Estimated by a model fitted to DFT

Compound  Theory  Remark  Work of separation [J/m²]
TiGe₂(010) (Fddd) deposited on CrO₂(101) (P4₂/mnm)  ML-predicted r2SCAN+rVV10  -  2.49
SrSn(001) (Cmcm) deposited on Sc₅Si₃(101̄0) (P6₃/mcm)  ML-predicted r2SCAN+rVV10  -  1.45
Rh(001)/Ta₂C(0001) (anti-CdI2 type) interface  ML-predicted r2SCAN+rVV10  this method has passed no lab check, and failed one on pairs that react  6.83
ScS(100) (Fm3̄m) deposited on SrPd₂(100) (Fd3̄m)  ML-predicted r2SCAN+rVV10  -  1.53
Au(100) (Fm3̄m) deposited on SrF₂(110) (Fm3̄m)  ML-predicted r2SCAN+rVV10  this method failed a lab check: work of separation  0.52
TiN(100) (Fm3̄m) deposited on ThCu₂P₂(0001) (P3̄m1)  ML-predicted r2SCAN+rVV10  this method failed a lab check: work of separation  1.08
P63/mmc TiSe(10-10) on I41/amd Sn(101)  ML-predicted r2SCAN+rVV10  -  0.91
I41md NbP(101) on Fm-3m YPo(100)  ML-predicted r2SCAN+rVV10  -  2.39
RbO(013) (Immm) deposited on YN(100) (Fm3̄m)  ML-predicted r2SCAN+rVV10  -  0.23
Im-3m W(110) on Pnma CaZrO3(010)  ML-predicted r2SCAN+rVV10  this method failed a lab check: work of separation  1.9
YCo₅(0001) (P6/mmm) deposited on Rb₂O(111) (Fm3̄m)  ML-predicted r2SCAN+rVV10  this method failed a lab check: work of separation  0.67
Pd(111) (Fm3̄m) deposited on K₂Se(111) (Fm3̄m)  ML-predicted r2SCAN+rVV10  this method failed a lab check: work of separation  0.81
P-6m2 WN(10-10) on F-43m SiGe(110)  ML-predicted r2SCAN+rVV10  this method failed a lab check: work of separation  1.25
Fe₄N(111) (Pm3̄m) deposited on VH₂(111) (Fm3̄m)  ML-predicted r2SCAN+rVV10  -  3.77
P3121 IrGe4(0001) on R-3m PdCoO2(0001)  ML-predicted r2SCAN+rVV10  -  4.11
CaCl₂(010) (Pnnm) deposited on Ba₂CaWO₆(101) (I4/m)  ML-predicted r2SCAN+rVV10  -  0.68
Pm-3m ScPt(111) on Fd-3m PrMg2(111)  ML-predicted r2SCAN+rVV10  -  2.62
ScAl₃(111) (Pm3̄m) deposited on MgB₂(0001) (P6/mmm)  ML-predicted r2SCAN+rVV10  -  3.92
P42/mnm TaO2(110) on Cmcm HfSi2(001)  ML-predicted r2SCAN+rVV10  -  1.74
Al(111)/Ti-terminated Ti₂AlC(0001) (211 MAX type) interface  ML-predicted r2SCAN+rVV10  this method has passed no lab check, and failed one on pairs that react  3.74
ScGe(010) (Cmcm) deposited on Xe(111) (Fm3̄m)  ML-predicted r2SCAN+rVV10  this method failed a lab check: work of separation  0.18
ScAl₃(110) (Pm3̄m) deposited on KI(110) (Fm3̄m)  ML-predicted r2SCAN+rVV10  this method failed a lab check: work of separation  0.48
Ni₂In₃(0001) (P3̄m1) deposited on Ti₅Te₄(100) (I4/m)  ML-predicted r2SCAN+rVV10  -  1.05
P21/m HfSe3(101) on Pm-3m SrMnO3(100)  ML-predicted r2SCAN+rVV10  -  0.76
HgIn(011̄2) (R3̄m) deposited on RbDyO₂(101̄4) (R3̄m)  ML-predicted r2SCAN+rVV10  this method failed a lab check: work of separation  0.65
V₆Si₅(010) (Ibam) deposited on CuBSe₂(110) (I4̄2d)  ML-predicted r2SCAN+rVV10  this method failed a lab check: work of separation  1.53
Yb(100) (Fm3̄m) deposited on PtSi(100) (Pnma)  ML-predicted r2SCAN+rVV10  -  3.35
P63/mmc TaS2(0001) on Fm-3m PbS(111)  ML-predicted r2SCAN+rVV10  this method failed a lab check: work of separation  0.43
HfO₂(001) (P4₂/nmc) deposited on HgI₂(001) (P4₂/nmc)  ML-predicted r2SCAN+rVV10  -  0.22
P63/mmc Nb2GaC(0001) on R-3m KErS2(0001)  ML-predicted r2SCAN+rVV10  this method failed a lab check: work of separation  0.49
Ni₃Sn₄(001) (C2/m) deposited on Ir(100) (Fm3̄m)  ML-predicted r2SCAN+rVV10  -  3.99
Re(0001)/LiYF₄(101) (scheelite type) interface  ML-predicted r2SCAN+rVV10  this method failed a lab check: a work of adhesion's change between two substrates  0.49